compound & symmetry & functional & shear modulus [GPa] \\
\hline
KAgLiAs & P21/m & ML-DFT (r2SCAN) & 14.6 \\
Ti2CAs & P63/mmc & ML-DFT-PBEsol & 89 \\
HgSi2O4 & F-43m & ML-DFT (r2SCAN) & 45.5 \\
La3Pt2Cu4 & P-62m & ML-DFT (r2SCAN) & 21.9 \\